Values estimated by a neural network for known or invented materials (not first-principles results).

crystal, space group, system, theory, remark, result
cubic Au₆BiZnLa₂, "P-43m, cubic", -, ML-DFT (r2SCAN), -, estimated band gap 0.00 eV
orthorhombic Au₂PdGa₁₂Ce₂, "Pmn2₁, orthorhombic", -, ML-DFT (r2SCAN), -, energy of formation -0.44 eV per atom
monolayer MoS₂/W(110) interface, -, -, ML-r²SCAN+rVV10 with HSE06 band edges, this method failed a lab check, electron barrier 0.79 eV
amorphous Si₀.₅₇Zr₀.₂₉B₀.₁₄O₁.₉₃, -, -, ML-r²SCAN with HSE06's shift, a learned potential made the glass; this method failed a lab check, estimated Tauc gap 5.85 eV
CuAu(101) on NaF(110) (rock salt structure), -, -, ML-r²SCAN+rVV10 with HSE06 band edges, -, electron barrier 3.90 eV
amorphous Ti₀.₈₈P₀.₁₂O₂.₀₆, -, -, ML-r²SCAN+rVV10, a learned potential made the glass, formation energy -3.17 eV/atom
InₓGa₁₋ₓAs (x = 0.25)/InₓGa₁₋ₓP (x = 0.8125) heterostructure on Ge(110), -, -, ML-HSE06+SOC, this method failed a lab check, electron barrier from the first layer into the second 0.15 eV
LaH₂/BeTe(110) contact, -, -, ML-DFT (r2SCAN), -, interface energy -0.88 J/m²
Co4Ga, I4/m, (110) surface, an ML model of the study of adsorption in HSE06+D4 (starting from r²SCAN's structures), -, adsorption energy of H by HSE06+D4 -0.68 eV
monoclinic V₃NaO₈, "P2₁/m, monoclinic", -, ML-DFT (r2SCAN), -, estimated band gap 2.11 eV
triclinic Bi₃Cd₄Ta₂AsO₁₇, "P-1, triclinic", -, ML-DFT (r2SCAN), without LO-TO splitting, top optical phonon 811 cm⁻¹
hexagonal Ru, "P6₃/mmc, hexagonal", dilute Co solute, ML-DFT (r2SCAN), -, heat of solution from its element 0.57 eV